Estimates, from a fitted model

# ML-estimated electron effective mass [m₀]; ML-estimated characteristic Debye temperature [K]; ML-estimated highest optical phonon frequency [THz]; ML-estimated band gap [eV]; ML-estimated Young's modulus E [GPa]
RbBaLaAl2S6, 1.29, 250, 15, 3.7, 49.0
CdBi2Se4, 0.163, 170, 5.3, 0.63, 46.1
YbI2, 0.59, 120, 3.9, 2.9, 24.1
CdSnSb2 [I-42d, no. 122], 0.0186, 200, 5.7, 0.10, 48.4
CsYS2, 0.53, 270, 8.4, 3.9, 69
HgAs2, 0.213, 170, 7.7, 0.53, 43.5
ScZn2Ga5O11, 0.302, 540, 22, 4.6, 199
ZrSbBr [P3m1], 0.81, 190, 7.2, 0.73, 44.0